ZnMnS₂(113) surface (P-4m2) was studied in ML-DFT-r2SCAN, where its surface energy per unit area equals 0.68 J/m2.
Tm₃S₂(10-116) surface (R-3m) was studied in ML-DFT-r2SCAN, where its surface energy per unit area equals 0.96 J/m2.
The (11-20) surface of MgTi36CdSi16N18 (P-6m2) was studied in ML-DFT-r2SCAN, where its surface energy per unit area equals 2.00 J/m2.
Within ML-DFT-r2SCAN, BaHf₄Al₂Pd₄(001) surface (I-42m) is found to have a surface energy per unit area of 0.83 J/m2.